Estimates, from a fitted model

Columns: ML-estimated electron affinity [eV]; ML-estimated Young's modulus E [GPa]; ML-estimated Debye temperature [K]
SnP₂H₅CBr₃ = 3.54, 14.2, 159
tetragonal CdBaO₄C₄N₄ [I-4, tetragonal] = 1.70, 44.7, 279
SrH2C2S2N2Cl2 [P212121] = 2.65, 23.3, 231
HgC₆H₄N₃Br₂ = 3.39, 13.6, 169
cubic cesium potassium phosphide (CsK₂P) [Fm-3m, cubic] = 0.85, 20.1, 169
zirconium thallium copper sulfide (ZrTl₄Cu₃S₇) = 3.52, 51, 199